Predictions of a model fitted to DFT for real and hypothetical materials (not simulated directly)

With ML-r2SCAN+rVV10, we obtain for Y8Ca4GeTeSe2 (Cmcm) a small-sphere absorption in water over the 400–700 nm range of 25.5 μm²/μm³. With ML-DFT-r2SCAN, we obtain for AlAuAg4 (C2/m) a small-sphere absorption in water over the 400–700 nm range of 27.4 μm²/μm³.